Compound & Space group & System & Method & Result \\
\hline
TlAsF$_4$ & P2$_1$ & at 300 K & ML-r2SCAN & κ$_L$ (isotopically pure) 0.5 W m⁻¹ K⁻¹ \\
Mg12AsTe10Br & R3m & at 300 K & ML-r2SCAN+rVV10 & κ$_L$ (isotopically pure) 5 W m⁻¹ K⁻¹ \\
NaNdTe$_2$ & R$\bar{3}$m & temperature: 300 & ML-r2SCAN+rVV10 & r2SCAN-BTE orientationally averaged lattice thermal conductivity at 300 K in the isotopically pure limit 2.4 W m⁻¹ K⁻¹ \\
SrAl$_4$As$_2$O$_{12}$ & I4/m & at 300 K & ML-r2SCAN & κ$_L$ (isotopically pure) 11 W m⁻¹ K⁻¹ \\